a-Ti$_{28}$Sb$_{11}$Se$_{61}$
functional: ML-r2SCAN+rVV10
remark: a learned potential made the glass
formation energy per atom: -0.87 eV atom⁻¹

amorphous 94HfO$_{2}$·6PbO
functional: ML-r2SCAN+rVV10
remark: a learned potential made the glass
formation energy per atom: -3.64 eV atom⁻¹

a-Mg$_{11}$Al$_{10}$Ag$_{4}$Te$_{75}$
functional: ML-r2SCAN+rVV10
remark: a learned potential made the glass
formation energy per atom: -0.19 eV atom⁻¹

Fe$_{77}$Nb$_{17}$P$_{6}$ metallic glass
functional: ML-DFT-r2SCAN
remark: a learned potential made the glass
formation energy per atom: 0.05 eV atom⁻¹

Zr$_{71}$Si$_{8}$B$_{21}$ metallic glass
functional: ML-DFT-r2SCAN
remark: a learned potential made the glass
formation energy per atom: -0.26 eV atom⁻¹

amorphous 80.2HfO$_{2}$·19.8Nb$_{2}$O$_{5}$
functional: ML-r2SCAN+rVV10
remark: a learned potential made the glass
formation energy per atom: -3.42 eV atom⁻¹

amorphous Ag81Ge19 oxide
functional: ML-r2SCAN+rVV10
remark: a learned potential made the glass
formation energy per atom: -0.87 eV atom⁻¹

amorphous Si61B21Zr18 oxynitride with 49% N
functional: ML-r2SCAN+rVV10
remark: a learned potential made the glass
formation energy per atom: -2.01 eV atom⁻¹

amorphous Zn84Sn16 oxide
functional: ML-r2SCAN+rVV10
remark: a learned potential made the glass
formation energy per atom: -1.59 eV atom⁻¹

amorphous Si66P28Y6 oxide
functional: ML-r2SCAN+rVV10
remark: a learned potential made the glass
formation energy per atom: -2.82 eV atom⁻¹

a-Si$_{50}$C$_{42}$H$_{8}$ (2.384 g/cm3)
functional: ML-r2SCAN+rVV10
remark: a learned potential made the glass
formation energy per atom: 0.24 eV atom⁻¹

Zr$_{56}$Pd$_{34}$Al$_{10}$ metallic glass
functional: ML-DFT-r2SCAN
remark: a learned potential made the glass
formation energy per atom: -0.46 eV atom⁻¹

amorphous 51.2SiO$_{2}$·17.1La$_{2}$O$_{3}$·26.8TiO$_{2}$·4.9Al$_{2}$O$_{3}$
functional: ML-r2SCAN+rVV10
remark: a learned potential made the glass
formation energy per atom: -3.32 eV atom⁻¹

a-Y$_{0.54}$Hf$_{0.46}$O$_{1.459}$N$_{0.18}$
functional: ML-r2SCAN+rVV10
remark: a learned potential made the glass
formation energy per atom: -3.56 eV atom⁻¹

amorphous Zr70La30 oxynitride with 35% N
functional: ML-r2SCAN+rVV10
remark: a learned potential made the glass
formation energy per atom: -2.95 eV atom⁻¹

a-Nb$_{12}$Sb$_{36}$Te$_{52}$
functional: ML-r2SCAN+rVV10
remark: a learned potential made the glass
formation energy per atom: -0.08 eV atom⁻¹

Fe$_{70}$Si$_{14}$B$_{16}$ metallic glass
functional: ML-DFT-r2SCAN
remark: a learned potential made the glass
formation energy per atom: -0.05 eV atom⁻¹

a-Ni$_{75}$H$_{25}$ (2.654 g/cm3)
functional: ML-r2SCAN+rVV10
remark: a learned potential made the glass
formation energy per atom: 0.29 eV atom⁻¹

amorphous 75ZrO$_{2}$·15Ta$_{2}$O$_{5}$·10La$_{2}$O$_{3}$
functional: ML-r2SCAN+rVV10
remark: a learned potential made the glass
formation energy per atom: -3.55 eV atom⁻¹

a-Ga$_{22}$Ge$_{25}$Si$_{21}$S$_{32}$
functional: ML-r2SCAN+rVV10
remark: a learned potential made the glass
formation energy per atom: -0.22 eV atom⁻¹

amorphous Co67H19Al14 at 2.351 g/cm³
functional: ML-r2SCAN+rVV10
remark: a learned potential made the glass
formation energy per atom: 0.16 eV atom⁻¹

amorphous 51.5In$_{2}$O$_{3}$·31.8HfO$_{2}$·16.7SiO$_{2}$
functional: ML-r2SCAN+rVV10
remark: a learned potential made the glass
formation energy per atom: -2.37 eV atom⁻¹

amorphous Al37La33Ni16Si14 oxide
functional: ML-r2SCAN+rVV10
remark: a learned potential made the glass
formation energy per atom: -3.24 eV atom⁻¹

amorphous 34.2Ga$_{2}$O$_{3}$·48.3ZnO·17.4SnO$_{2}$
functional: ML-r2SCAN+rVV10
remark: a learned potential made the glass
formation energy per atom: -1.83 eV atom⁻¹

amorphous B67Ga33 oxynitride with 19% N
functional: ML-r2SCAN+rVV10
remark: a learned potential made the glass
formation energy per atom: -1.99 eV atom⁻¹

amorphous 60Ga$_{2}$O$_{3}$·25BaO·6.7Al$_{2}$O$_{3}$·8.3MgO
functional: ML-r2SCAN+rVV10
remark: a learned potential made the glass
formation energy per atom: -2.31 eV atom⁻¹

a-Zr$_{0.75}$Hf$_{0.14}$Al$_{0.11}$O$_{0.972}$N$_{0.648}$
functional: ML-r2SCAN+rVV10
remark: a learned potential made the glass
formation energy per atom: -2.79 eV atom⁻¹

amorphous Ni89La11 oxide
functional: ML-r2SCAN+rVV10
remark: a learned potential made the glass
formation energy per atom: -1.66 eV atom⁻¹

amorphous Si63Zr29Ti5B3 oxide
functional: ML-r2SCAN+rVV10
remark: a learned potential made the glass
formation energy per atom: -3.14 eV atom⁻¹

amorphous 77.3ZrO$_{2}$·17.2Al$_{2}$O$_{3}$·5.5Y$_{2}$O$_{3}$
functional: ML-r2SCAN+rVV10
remark: a learned potential made the glass
formation energy per atom: -3.58 eV atom⁻¹

amorphous Ge57Fe25Ba18 oxide
functional: ML-r2SCAN+rVV10
remark: a learned potential made the glass
formation energy per atom: -2.08 eV atom⁻¹

a-Fe$_{60}$B$_{28}$C$_{12}$
functional: ML-DFT-r2SCAN
remark: a learned potential made the glass
formation energy per atom: 0.11 eV atom⁻¹